- AlGaN (Al fraction 0.1875)/InGaN (In fraction 0.125) heterostructure, strained to In0.125Al0.875N (0001): ML-HSE06 with spin–orbit coupling (remark: this method failed a lab check) ΔEc (In0.125Ga0.875N relative to Al0.1875Ga0.8125N) -0.59 eV
- amorphous SiO2/HfO2 with an oxide layer of Sc, at 10.9×10¹⁴ cations/cm²: ML-r²SCAN (remark: a learned potential made the glass; this method failed a lab check; the HfO2 is largely crystalline) Vt shift -0.118 V
- ScRh on top of ZnTe (110): ML-r2SCAN with HSE06 band edges (remark: this method failed a lab check) Schottky barrier height for electrons 0.84 eV
- ScPd2B2 (No. 70): ML-r²SCAN intrinsic resistivity at 300 K 65 μΩ-cm
- interface between largely disordered PtAl and a-Al2O3, interfacial oxygen 7 nm⁻²: ML-r²SCAN (remark: a learned potential made the glass; this method failed a lab check) effective work function 4.78 eV
- Zn3As2S6 (No. 217), neutral V_Zn center, Zn-rich: ML-r²SCAN formation enthalpy 3.64 eV
- a-SiSnO4/GaN interface: ML-r2SCAN with hybrid band edges (remark: a learned potential made the glass; this method failed a lab check) ΔEc (SiSnO4 relative to GaN) 0.31 eV
- B (11-20) deposited on bcc W (110): ML-r2SCAN+rVV10 (remark: this method failed a lab check) W_sep 4.25 J m⁻²
- SmHf2Ir3 (P4/n): ML-GGA-PBEsol G 55 GPa
- amorphous Si–C–N–H (24 at.% Si, 11 at.% C, 13 at.% N and 52 at.% H, ρ = 2.273 g/cm³): ML-r2SCAN+rVV10 (remark: a learned potential made the glass) formation energy E_f -0.22 eV per atom
- Ta3Ir on amorphous SiO2: ML-r²SCAN (remark: a learned potential made the glass; this method failed a lab check) effective work function 4.06 eV
- ScBe4Mn (No. 216): ML-r²SCAN G 100 GPa
- RbTlI4 (No. 107): ML-r2SCAN+rVV10 ΔEf -0.80 eV per atom
- 2L-AcGeI: ML-r2SCAN+rVV10 (remark: this method failed a lab check) work of separation W_sep 0.225 J m⁻²
- amorphous In51Se31W18: ML-r2SCAN+rVV10 (remark: a learned potential made the glass) Young's modulus E 46.6 GPa
- LaPb3 (110) deposited on CuGaS2 (101): ML-r2SCAN+rVV10 (remark: this method failed a lab check) W_sep 1.15 J m⁻²